Formula, Symmetry, Functional, Smallest principal plasma frequency [eV]
AuPd4Bi3MgLa2, Cmmm, ML-r2SCAN+rVV10, 2.66
NiBi3Se, P21/m, ML-r2SCAN+rVV10, 1.70